Estimates for ideal, clean interfaces

{"formula": "ZrC(100)/Zn3Mo2O9(001) interface", "xc": "ML-r2SCAN+rVV10", "remark": "this method failed a lab check: work of separation", "work of separation [J m⁻²]": 1.68}
{"formula": "Fm-3m Al(111) on P-6m2 TaN(10-10)", "xc": "ML-r2SCAN+rVV10", "work of separation [J m⁻²]": 1.87}
{"formula": "SrSb2O6(10-11)/tetragonal HfO2(100) interface", "xc": "ML-r2SCAN+rVV10", "work of separation [J m⁻²]": 1.88}
{"formula": "YRh2(100)/MgI2(0001) interface", "xc": "ML-r2SCAN+rVV10", "remark": "this method failed a lab check: work of separation", "work of separation [J m⁻²]": 0.55}
{"formula": "RuAl(110)/SrTl(111) interface", "xc": "ML-r2SCAN+rVV10", "work of separation [J m⁻²]": 2.09}
{"formula": "Ni(111)/AuSn(10-10) interface", "xc": "ML-r2SCAN+rVV10", "work of separation [J m⁻²]": 2.42}
{"formula": "LaNi2(110)/AlB2(0001) interface", "xc": "ML-r2SCAN+rVV10", "work of separation [J m⁻²]": 3.68}
{"formula": "ilmenite-type CaSnO3(01-12)/cubic CdS(110) interface", "xc": "ML-r2SCAN+rVV10", "work of separation [J m⁻²]": 0.71}
{"formula": "CoAl(110)/Ni3Se2(01-12) interface", "xc": "ML-r2SCAN+rVV10", "work of separation [J m⁻²]": 2.17}
{"formula": "Zr2Se(100)/Na2S5(011) interface", "xc": "ML-r2SCAN+rVV10", "remark": "this method failed a lab check: work of separation", "work of separation [J m⁻²]": 1.96}
{"formula": "Al(111)/Tc(10-11) interface", "xc": "ML-r2SCAN+rVV10", "work of separation [J m⁻²]": 4.76}
{"formula": "P43212 ZnP2(001) on Ia-3 Sc2O3(100)", "xc": "ML-r2SCAN+rVV10", "work of separation [J m⁻²]": 0.93}
{"formula": "PrB6(111)/SrMg(111) interface", "xc": "ML-r2SCAN+rVV10", "work of separation [J m⁻²]": 1.74}
{"formula": "Ni3Si(111)/ZnTe(111)B interface", "xc": "ML-r2SCAN+rVV10", "remark": "this method failed a lab check: work of separation", "work of separation [J m⁻²]": 1.28}
{"formula": "Pn-3m SiC2N4(100) on I-42d AgAlTe2(101)", "xc": "ML-r2SCAN+rVV10", "work of separation [J m⁻²]": 0.95}
{"formula": "Sb(01-15)/Ru5Si3(010) interface", "xc": "ML-r2SCAN+rVV10", "work of separation [J m⁻²]": 2.4}